Machine-learning estimates, not calculations

1. sapphire (Al2O3), single O vacancy adjacent to Fe occupying one Al site: ML-estimated HSE06 (remark: shallow levels aren't counted) +2/+1 level relative to the VBM 2.54 eV
2. monoclinic ZrO2, S_O-V_Zr complex: ML-estimated HSE06 (remark: shallow levels aren't counted) -2/-4 charge-state transition energy above the VBM 3.21 eV
3. A-type La2O3, Te replacing an O atom beside an As_O substitution: estimated HSE06 (remark: shallow levels aren't counted) ε(+1/-1) above the valence band maximum 2.94 eV
4. wurtzite AlN, nearest-neighbour configuration of the C_i defect and Sn substituting for Al: ML-estimated HSE06 (remark: shallow levels aren't counted) location of ε(+1/0) above the valence band edge 2.84 eV
5. monoclinic HfO2, Ta_Hf substitutional defect paired with an interstitial K atom at nearest-neighbour distance: estimated HSE06 (remark: shallow levels aren't counted) transition level above valence band (0/-1) 5.65 eV
6. 4H-SiC, V_C defect as a nearest neighbour of an extra Na atom between lattice sites: surrogate HSE06 (remark: shallow levels aren't counted) ε(+2/+1) referenced to the valence band edge 1.15 eV
7. HfZrO4 [Pc], Mn_i defect with a single Hf vacancy as its nearest neighbour, an ordered alloy: estimated HSE06 (remark: shallow levels aren't counted) ε(-2/-3) referenced to the valence band edge 4.03 eV
8. diamond cubic Si [Fd-3m], Cl interstitial paired with interstitial Na: estimated HSE06 (remark: shallow levels aren't counted) thermodynamic +1/0 level above the valence band 0.86 eV
9. hafnon, HfSiO4, C on Si's site next to interstitial Ni: ML-HSE06 (remark: shallow levels aren't counted) thermodynamic charge transition level (+3/+2) from the valence band 0.71 eV
10. C [Fd-3m], nearest-neighbor pair of a Si_C substitution and boron at a carbon site: ML-estimated HSE06 (remark: shallow levels aren't counted) transition level for 0/-1 relative to the VBM 1.66 eV